# Surrogate-model predictions for known or invented materials (not simulated directly)

formula & space group & method & unscreened plasma frequency [eV] \\
\hline
Sc6SiSb2Te3 & C2/m & ML-r²SCAN & 3.25 \\